# Estimates from a network trained on simulations for possibly hypothetical materials

## RbTl4In5Se10 (#166)
ML-r2SCAN+rVV10 results
predicted bandgap: 0.48 eV

## Y4HgSe7 (#1)
ML-r2SCAN+rVV10 results
predicted bandgap: 1.05 eV